About these data: all values are estimated by a machine-learned model of the named method and are neither calculated nor measured. Some random noise has been added.

ML-estimated HSE06 | an extra Mn atom between lattice sites adjacent to one N atom in place of a host S atom in WS2 (P63/mmc) | neutral complex binding energy | 2.37 eV
If you need the neutral-pair binding energy (positive when the pair is more stable than its separate neutral parts) for a pair of adjacent defects in zircon, ZrSiO4 comprising the B_i defect and Sc occupying one Si site, ML-estimated HSE06 gives 6.7 eV.
The best-site segregation energy (interface minus semiconductor interior) that ML-estimated r2SCAN assigns to Ru (hcp) on Ge(110) with an interstitial N atom at the interface (remark: an idealized interface) is -1.6 eV.
Turning to substitutional Al on the Si site directly beside the Al interstitial in Si, the ML-estimated HSE06 binding energy (separated minus paired, all defects neutral) amounts to 2.0 eV.
If you need the dopant segregation energy (positive if the dopant prefers the semiconductor interior to every interface site) for the Hf5Si3 (Mn5Si3 type)/SiGe(110) heterointerface hosting the P-on-Si substitution (remark: an idealized interface), ML-estimated r2SCAN gives -1.59 eV.
For the vanadium interstitial located at the Si(111)/Ni2B (relaxed from COD 1511265) boundary (remark: an idealized interface), the ML-estimated r2SCAN interfacial segregation energy (energy at the preferred interface site, taking the semiconductor interior as zero) is -1.6 eV.
We consider a defect pair in wurtzite GaN with Cu occupying one Ga site next to one W atom in an interstitial position (remark: all defects neutral), for which the ML-estimated HSE06 defect-pair binding energy is 5.42 eV.
Modelling one Si atom in place of a host Zn atom directly beside the vanadium-on-Zn substitution in ZnTe with ML-estimated HSE06, one finds that the defect-pair binding energy (all species neutral, positive for attraction) is about 0.64 eV.
In this work, the relaxed work of separation (cost per unit area of detaching the film, with the impurity on the more favourable face) for the Cu(111)-on-YB6(111) (calcium hexaboride structure) interface carrying 8.1 atoms/nm² of F (remark: not checked against measurements) at the ML-estimated r2SCAN level is 0.6 J/m2.
Turning to the complex formed when the H interstitial joins a vacancy with three Mg on neighbouring lattice sites in Ge (Fd-3m), the ML-estimated HSE06 interstitial detachment energy (cost of moving the added interstitial far from the cluster, all species neutral) amounts to about 2.6 eV.
For a system consisting of one vanadium atom in an interstitial position bound to a monovacancy with one Te substituted in its first shell in silicon, the ML-estimated HSE06 interstitial binding energy (relative to the existing neutral cluster and a distant neutral interstitial, positive if bound) is 2.87 eV.
We report the ML-estimated r2SCAN segregation energy for an extra Ag atom between lattice sites at the plane of contact between NbGe2 (CrSi2 type) and Si(001) (remark: an idealized interface) as -1.9 eV.
Within ML-estimated HSE06, the binding energy for the Cl interstitial immediately neighbouring Ag at a site normally held by Si in silicon (remark: all defects neutral) comes to 1.2 eV.
In the case of one Sc atom in an interstitial position at the NbSi2 (CrSi2 type)/SiGe(001) interface (remark: an idealized interface), the dopant segregation energy (positive if the dopant prefers the semiconductor interior to every interface site) from ML-estimated r2SCAN is -2.2 eV.
